{"formula": "AlInS₆Si₂", "sg": "P1", "xc": "ML-DFT (r2SCAN)", "conduction-band effective mass [m_e]": 0.83}
{"formula": "HgN₆RhTe", "sg": "P3̄1c", "xc": "ML-DFT (r2SCAN)", "estimated bandgap [eV]": 0.00}
{"formula": "Se₃TeTi₂", "sg": "Pm", "xc": "ML-r²SCAN+rVV10", "shear modulus of elasticity [GPa]": 21.6}
{"formula": "Ba₂NpO₆Ti", "sg": "Fm3̄m", "xc": "ML-DFT (r2SCAN)", "estimated bandgap [eV]": 1.08}
{"formula": "stack of two PdAsS monolayers", "xc": "ML-r²SCAN+rVV10", "remark": "this method failed a lab check", "work of separation [J/m^2]": 0.458}
{"formula": "La", "sg": "Fm3̄m", "case": "isolated Si solute atom", "xc": "ML-DFT (r2SCAN)", "solution energy relative to the elemental solute [eV]": -1.01}
{"formula": "C₁₂H₈F₁₂Br₂N₂", "sg": "P1̄", "xc": "ML-hybrid DFT (HSE06)", "estimated bandgap [eV]": 5.39}
{"formula": "Zn", "sg": "Fm-3m", "case": "dilute Hf solute", "xc": "ML-DFT (r2SCAN)", "solution energy relative to the elemental solute [eV]": -0.21}
{"formula": "amorphous Si53N20H18C9 at 2.512 g/cm³", "xc": "ML-r²SCAN+rVV10", "remark": "a learned potential made the glass", "energy of formation [eV/atom]": -0.22}
{"formula": "GaO₈Sb₄Sr₄", "sg": "P321", "xc": "ML-hybrid DFT (HSE06)", "estimated bandgap [eV]": 0.00}
{"formula": "AlF₇Sn", "sg": "Cmcm", "case": "fluorine monovacancy", "xc": "ML-hybrid DFT (HSE06)", "remark": "further charges may be stable", "(+/0) charge transition level above the VBM [eV]": 5.11}
{"formula": "Sn", "sg": "Fd3̄m", "case": "isolated Ir solute atom", "xc": "ML-DFT (r2SCAN)", "solution energy relative to the elemental solute [eV]": 1.18}
{"formula": "Sr4Si2Ag2HgTeSe5", "sg": "Pnma", "case": "N on Se's site, in the growth that favours it most", "xc": "ML-r²SCAN with HSE06 band edges", "remark": "further charges may be stable", "ΔH_f (E_F = E_VBM + E_g/2) [eV]": 2.93}
{"formula": "Li2Pa4O11", "sg": "R-3c", "case": "neutral O vacancy, O-rich", "xc": "ML-DFT (r2SCAN)", "ΔE_f [eV]": 5.42}
{"formula": "La₈PS₃Te₄", "sg": "R3̄m", "case": "neutral tellurium monovacancy, Te-rich regime", "xc": "ML-r²SCAN+rVV10", "ΔE_f [eV]": 4.39}
{"formula": "As₂K₄Mn", "sg": "R3̄m", "case": "arsenic-on-manganese antisite", "xc": "ML-r²SCAN+rVV10 with HSE06 band edges", "remark": "further charges may be stable", "(+/0) charge transition level above the VBM [eV]": 0.45}